A fitted model's guesses for materials that may not exist (not first-principles results):

VFeSi2 in P21, monoclinic; ML-r2SCAN, quasi-harmonic to first order; mean linear thermal expansion coefficient at 300 K from r2SCAN: 9 ×10⁻⁶ K⁻¹
NaInTe2 in I4/mcm, tetragonal; ML-r2SCAN+rVV10, quasi-harmonic to first order; mean linear thermal expansion coefficient at 300 K from r2SCAN: 29 ×10⁻⁶ K⁻¹
Zn2BeSe3 in Cmc21; ML-r2SCAN+rVV10, quasi-harmonic to first order; mean linear thermal expansion coefficient at 300 K from r2SCAN: 8 ×10⁻⁶ K⁻¹
CaMg3Ti4O12 in Im-3, cubic; ML-r2SCAN, quasi-harmonic to first order; mean linear thermal expansion coefficient at 300 K from r2SCAN: 12 ×10⁻⁶ K⁻¹
UCo2Si2 in I4/mmm, tetragonal; ML-r2SCAN meta-GGA; average linear thermal expansivity at T = 300 K: 8 ×10⁻⁶ K⁻¹
Sc27Os9C34 in Cm, monoclinic; ML-r2SCAN, quasi-harmonic to first order; mean linear thermal expansion coefficient at 300 K from r2SCAN: 6 ×10⁻⁶ K⁻¹
HfNbSi in Pnma, orthorhombic; ML-r2SCAN meta-GGA; average linear thermal expansivity at T = 300 K: 6 ×10⁻⁶ K⁻¹
SrLa2Co in P-3m1; ML-r2SCAN meta-GGA; average linear thermal expansivity at T = 300 K: 14 ×10⁻⁶ K⁻¹
Zr4CoAu in P4/mcc, tetragonal; ML-r2SCAN meta-GGA; average linear thermal expansivity at T = 300 K: 9 ×10⁻⁶ K⁻¹
CaPd3O6 in Cmmm, orthorhombic; ML-r2SCAN, quasi-harmonic to first order; mean linear thermal expansion coefficient at 300 K from r2SCAN: 6 ×10⁻⁶ K⁻¹
Ti3Ga2 in P4/mbm, tetragonal; ML-r2SCAN meta-GGA; average linear thermal expansivity at T = 300 K: 9 ×10⁻⁶ K⁻¹
Nb3V9C10 in Pmn21, orthorhombic; ML-r2SCAN meta-GGA; average linear thermal expansivity at T = 300 K: 6 ×10⁻⁶ K⁻¹
Zr4VZn3 in P4/mmm, tetragonal; ML-r2SCAN, quasi-harmonic to first order; mean linear thermal expansion coefficient at 300 K from r2SCAN: 9 ×10⁻⁶ K⁻¹
SrHf(PO4)2 in P-3, trigonal; ML-r2SCAN, quasi-harmonic to first order; mean linear thermal expansion coefficient at 300 K from r2SCAN: 14 ×10⁻⁶ K⁻¹
NaLaMo2O8 in I-4, tetragonal; ML-r2SCAN, quasi-harmonic to first order; mean linear thermal expansion coefficient at 300 K from r2SCAN: 14 ×10⁻⁶ K⁻¹
Sr7MgSb4As in P-1, triclinic; ML-r2SCAN meta-GGA; average linear thermal expansivity at T = 300 K: 15 ×10⁻⁶ K⁻¹
YAl2ThO5N in Pmc21, orthorhombic; ML-r2SCAN, quasi-harmonic to first order; mean linear thermal expansion coefficient at 300 K from r2SCAN: 8 ×10⁻⁶ K⁻¹
TlRhAl2 in Cmcm, orthorhombic; ML-r2SCAN, quasi-harmonic to first order; mean linear thermal expansion coefficient at 300 K from r2SCAN: 15 ×10⁻⁶ K⁻¹
Be3As2 in P-4m2, tetragonal; ML-r2SCAN+rVV10; average linear thermal expansivity at T = 300 K: 11 ×10⁻⁶ K⁻¹
Y5Fe2Co2S2N7 in P-3m1, trigonal; ML-r2SCAN meta-GGA; average linear thermal expansivity at T = 300 K: 8 ×10⁻⁶ K⁻¹
Ti2BS in R-3m, rhombohedral; ML-r2SCAN meta-GGA; average linear thermal expansivity at T = 300 K: 8 ×10⁻⁶ K⁻¹
LaSm7YRu7O24 in Pnma, orthorhombic; ML-r2SCAN, quasi-harmonic to first order; mean linear thermal expansion coefficient at 300 K from r2SCAN: 7 ×10⁻⁶ K⁻¹
Ti2HfO6 in Pnnm; ML-r2SCAN, quasi-harmonic to first order; mean linear thermal expansion coefficient at 300 K from r2SCAN: 8 ×10⁻⁶ K⁻¹
Ga2SbSe in P-6m2; ML-r2SCAN+rVV10, quasi-harmonic to first order; mean linear thermal expansion coefficient at 300 K from r2SCAN: 9 ×10⁻⁶ K⁻¹
La2Ir4ZnSn3 in P-4m2, tetragonal; ML-r2SCAN meta-GGA; average linear thermal expansivity at T = 300 K: 10 ×10⁻⁶ K⁻¹
CaFe2O4-type BaLa2O4; ML-r2SCAN, quasi-harmonic to first order; mean linear thermal expansion coefficient at 300 K from r2SCAN: 12 ×10⁻⁶ K⁻¹
SmScO3 in Pnma; ML-r2SCAN, quasi-harmonic to first order; mean linear thermal expansion coefficient at 300 K from r2SCAN: 7 ×10⁻⁶ K⁻¹
MoZn3Bi3 in R-3m, rhombohedral; ML-r2SCAN, quasi-harmonic to first order; mean linear thermal expansion coefficient at 300 K from r2SCAN: 14 ×10⁻⁶ K⁻¹
Mg4N5 in I4/m, tetragonal; ML-r2SCAN meta-GGA; average linear thermal expansivity at T = 300 K: 13 ×10⁻⁶ K⁻¹
Ti5Cu4Cr8 in Immm; ML-r2SCAN, quasi-harmonic to first order; mean linear thermal expansion coefficient at 300 K from r2SCAN: 11 ×10⁻⁶ K⁻¹
LiBa2CuP2 in P-6m2, hexagonal; ML-r2SCAN meta-GGA; average linear thermal expansivity at T = 300 K: 16 ×10⁻⁶ K⁻¹
ordered K0.75Li0.25Ge in Pnma, orthorhombic; ML-r2SCAN+rVV10, quasi-harmonic to first order; mean linear thermal expansion coefficient at 300 K from r2SCAN: 28 ×10⁻⁶ K⁻¹